ML estimates for materials that may not exist.

ML-r2SCAN+rVV10 shifted to the HSE06 gap run on PaAg2Tl2Te4 in C2/m, monoclinic finished: onset of direct absorption at 10 per μm = 2.65 eV
ML-r²SCAN run on La2SiO4Te in Pbcm, orthorhombic finished: estimated least direct gap slope with log volume = -3.24 eV
ML-r²SCAN run on Al4RuMg in Pmma, orthorhombic finished: reflectance (450 nm) = 58.7 %
ML-r2SCAN+rVV10 run on YSmTe3 in Pnma, orthorhombic (remark: 4f levels left out) finished: estimated gap slope with log volume = 2.62 eV
ML-r2SCAN+rVV10 run on RhLa2Cl in R-3m, rhombohedral finished: Young's modulus = 53 GPa
ML-HSEsol run on Cd8Zn7CaTe8Se8 in P1, triclinic finished: volume = 28.6 Å³/atom
ML-r2SCAN+rVV10 run on C4H2N2NiO5Ru in P21 finished: magnon bandwidth = 15.1 meV
ML-r²SCAN run on Sn7TiNa14Se14O9 in Cm, monoclinic finished: isochoric specific heat at 298 K = 0.418 J/(g K)